Estimated by a model fitted to DFT

Compound  Symmetry  Case  Method  Remark  Result
litharge-type SnO  -  interstitial Pd in the +2 charge state  ML-predicted r2SCAN  -  migration enthalpy 0.86 eV
GaAs  F-43m  migration of interstitial Co, zinc-blende, charge 0  surrogate HSE06  -  hopping barrier for long-range diffusion 0.26 eV
β-Si3N4  -  Nb on Si's site next to interstitial Si  ML-predicted HSE06  -  binding energy with the Fermi level at the valence band's top -0.81 eV
4H-SiC  -  complex of Mg replacing a Si atom and a Li atom at an interstitial site  surrogate HSE06  -  neutral binding energy 3.62 eV
cubic GaP  -  extra, interstitial H atom beside Se substituting for P  ML-HSE06  -  fixed-charge binding energy (q = +2) -0.46 eV
Ni  Fm-3m  vacancy-mediated yttrium diffusion, fcc, on Ni's site, paired with a vacancy of Ni  ML-r2SCAN  -  hopping barrier for long-range diffusion 1.53 eV
rutile GeO2  -  Si on Ge's site next to interstitial Ni  ML-predicted HSE06  -  Fermi-level-dependent binding energy at the valence band's top 0.16 eV
wurtzite ZnO  -  In in place of one Zn atom next to a C interstitial  ML-estimated HSE06  shallow levels aren't counted  charge transition level (+2/+1) below the conduction band minimum 1.37 eV
α-Al2O3  -  nearest-neighbour configuration of substitutional Sb on the Al site and the Ag_Al substitutional defect  ML-predicted HSE06  -  binding energy (positive if they attract) (Fermi level at mid-gap) 1.98 eV
bixbyite Y2O3  -  Cl_O substitution next to a Si atom occupying an Y site  ML-HSE06  -  reaction energy gain for Cl_O(-1) + Si_Y(-2) → Cl_O–Si_Y(-3) 1.69 eV
bcc Mo  -  Li(Mo) diffusing via V(Mo)  estimated r2SCAN  -  migration barrier 1.26 eV
h-BN  P63/mmc  C replacing a N atom next to Sn substituting for B  surrogate HSE06  -  binding energy (positive if they attract) (Fermi level at the conduction band's bottom) -0.37 eV
HfO2  -  mobile interstitial Ru carrying total charge +3, monoclinic  ML-r2SCAN  -  diffusion barrier 3.36 eV
AlAs  F-43m  vacancy-mediated O_As (V_As partner) [+2], zinc-blende  ML-r2SCAN  -  energy barrier for diffusion (excluding formation) 2.51 eV
wurtzite AlN  P63mc  Mg on Al's site next to Mn on Al's site  ML-predicted HSE06  -  reaction energy gain for Mg_Al(-1) + Mn_Al(+1) → Mg_Al–Mn_Al(0) 0.68 eV
bulk 2H-MoS2  -  N_i interstitial beside Hf at a Mo site  estimated HSE06  shallow levels aren't counted  transition level for 0/-1 relative to the VBM 0.26 eV
monoclinic ZrO2  -  Ag on Zr's site next to Mg on Zr's site  estimated HSE06  -  binding energy for Ag_Zr(-1) + Mg_Zr(-2) → Ag_Zr–Mg_Zr(-3) 0.34 eV
wurtzite GaN  -  Ga interstitial adjacent to one F atom in an interstitial position  ML-predicted HSE06  -  binding energy (positive if they attract) (F_i(-1) + Ga_i(+1) → F_i–Ga_i(0)) 1.11 eV
zircon, ZrSiO4  -  carbon replacing an oxygen atom paired with titanium substituting for zirconium  ML-predicted HSE06  -  defect-pair binding energy for C_O(-1) + Ti_Zr(0) → C_O–Ti_Zr(-1) 0.66 eV
cubic BAs  F-43m  Na on B's site next to Sr on B's site  ML-estimated HSE06  shallow levels aren't counted  (+1/0) level measured from the valence band maximum 0.57 eV
HfZrO4  Pc  nearest-neighbour configuration of Sc at a site normally held by Zr and the Li-on-Zr substitution, an ordered alloy  ML-predicted HSE06  shallow levels aren't counted  -2/-4 level below the conduction band minimum 3.63 eV
diamond cubic Si  -  Te_Si substitutional defect with the Cu_i defect as its nearest neighbour  ML-HSE06  shallow levels aren't counted  (+1/0) level measured from the valence band maximum 1.01 eV
Si2N2O  Cmc21  nearest-neighbor pair of the Si vacancy and Y replacing a Si atom  surrogate HSE06  shallow levels aren't counted  energy of the -1/-2 transition above the valence band top 3.25 eV
β-Ga2O3  -  Hf_Ga-C_i complex  estimated HSE06  -  binding energy when E_F lies at the host's own trapped hole's level -0.86 eV
rhombohedral LaAlO3  -  Si_O-Na_i complex  ML-predicted HSE06  -  binding energy (positive if they attract) (Si_O(0) + Na_i(+1) → Si_O–Na_i(+1)) 0.38 eV
TiO2  -  diffusing Se interstitials in the +2 charge state, anatase  ML-predicted r2SCAN  -  migration enthalpy 1.19 eV
zinc-blende SiGe  -  extra, interstitial lithium atom beside an arsenic atom occupying a silicon site, an ordered alloy  ML-HSE06  shallow levels aren't counted  thermodynamic +2/0 level above the valence band 0.84 eV
Ta  -  Cl_Ta–V_Ta complex, bcc  ML-estimated r2SCAN  -  migration barrier 1.18 eV
hexagonal La2O3  -  tin-on-lanthanum substitution neighboring a vanadium interstitial  ML-estimated HSE06 hybrid DFT  shallow levels aren't counted  triple acceptor level (−2/−3) above E_v 4.9 eV
InGaZnO4  P2/m  O at an interstitial site and the Sb_Ga substitutional defect side by side, an ordered alloy  ML-HSE06  -  binding energy at E_F = the conduction band's bottom 1.97 eV
Nb  -  F(i), bcc  ML-predicted r2SCAN  -  diffusion barrier 0.93 eV
bixbyite Sc2O3  -  interstitial Cu next to interstitial H  surrogate HSE06  shallow levels aren't counted  thermodynamic charge transition level (+4/+3) from the valence band 0.16 eV